Output of a DFT surrogate for possibly hypothetical materials:

When Ge at infinite dilution in Co (Im-3m, no. 229) is calculated with ML-r2SCAN, the heat of solution with respect to the pure elemental solute is -0.39 eV.

When RbNa2SbBr6 (R3, no. 146) is calculated with ML-r2SCAN+rVV10, the conduction-band effective mass is 2.30 m_0.

We ran ML-HSE06 on glassy GeSiAsSe (atomic ratio Ge:Si:As:Se = 24:10:14:52) (remark: a learned potential made the glass) and found that its predicted band gap excluding tail states is 2.10 eV.

When crystalline In3ZrN4 on amorphous Al2O3 is calculated with ML-r2SCAN (remark: a learned potential made the glass), the unrelaxed work of separation is 1.36 J/m².